Surrogate-model predictions

{"compound": "LaZn (110) (Pm-3m) on a Nb3Te (110) (Pm-3n) substrate", "method": "ML-estimated r2SCAN+rVV10", "work of separation [J/m²]": 3.2}
{"compound": "TiSi (110) (Pnma) on a NbPd3 (001) (I4/mmm) substrate", "method": "ML-estimated r2SCAN+rVV10", "work of separation [J/m²]": 3.72}